Estimates, from a fitted model

Columns: ML-estimated elastic modulus E [GPa]; ML-estimated formation enthalpy [eV/atom]; ML-estimated hardness [HV]; ML-estimated mean atomic volume [Å³]
gadolinium aluminum gallium oxide (GdAl3Ga4O12) (space group C2/c, No. 15): 219, -2.9, 1266, 10.58
intermetallic Rb(PtTi)2: 72, -0.62, 413, 22.6
intermetallic ZrRh2: 235, -0.68, 719, 16.00
CuPdO3: 134, -0.55, 671, 10.63
Ti0.7V0.3C (space group Fm-3m): 478, -0.8, 3359, 9.99
Ga2.9Ge0.1Fe: 172, -0.20, 610, 15.90
Fe0.983Ni1.4049Ga0.6021Mn0.009: 150, -0.24, 227, 11.98
Ba0.92Ni4Sb8.94Sn3.06: 109, -0.32, 499, 23.4